{"compound": "cubic NaCl(100)/rhombohedral B(011̄2) interface, coincidence cell 2", "method": "ML-r2SCAN+rVV10", "remark": "this method failed a lab check", "work per unit area to separate the interface into two free surfaces [J/m^2]": 0.57}